Machine-learning estimates for real and hypothetical materials:

## β-Al₀.₇₅In₀.₂₅GaO₃/β-Al₁.₂₅In₀.₂₅Ga₀.₅O₃ heterostructure, strained to β-Al₀.₇₅Ga₁.₂₅O₃ (010)
an ML model of a dielectric-dependent hybrid with spin–orbit coupling results
remark: this method failed a lab check
hole barrier from the first layer into the second: 0.18 eV

## CaP₇H₃O₁₁(122̄) slab (space group P1)
ML-DFT (r2SCAN) results
surface energy: 0.14 J/m²

## gold iridium sulfide (AuIr₂S₄) (space group Fd3̄m), neutral vacant sulfur site (Va_{S}), S-rich growth conditions
ML-DFT (r2SCAN) results
formation energy: 2.17 eV

## Zr-ended orthorhombic perovskite-type SrZrO₃(101) with a V(110) overlayer
ML-r2SCAN+rVV10 with HSE06 band edges results
electron barrier: 1.25 eV

## Np₅PTe₅(100) slab (space group C2/m)
ML-DFT (r2SCAN) results
work function: 3.87 eV

## iridium ditelluride (IrTe₂) (space group P1̄)
ML-DFT (PBEsol) results
estimated band gap: 0.00 eV

## Ag₂GeTeO₆ (space group R3), indium incorporated on the silver sublattice (In_{Ag})
ML-hybrid DFT (HSE06) results
remark: further charges may be stable
transition level above valence band (0/-1): 2.18 eV

## IrNi2 (space group Immm)
ML-DFT (r2SCAN) results
bulk modulus: 259 GPa

## Pt₃Sn(111) contact to PtSe₂ monolayer
ML-r2SCAN+rVV10 results
unrelaxed work of separation: 1.20 J/m²

## Au₄O₇F₅ (space group P1)
ML-r2SCAN+U results
bulk modulus: 31.6 GPa

## iridium aluminum boride (Ir₆Al₅B₂) (space group P6̄)
ML-DFT (r2SCAN) results
mean linear thermal expansion at 300 K: 7.1 ppm/K

## calcium titanium trioxide (CaTiO₃) (space group R3c)
ML-hybrid DFT (HSE06) results
electronic permittivity: 4.75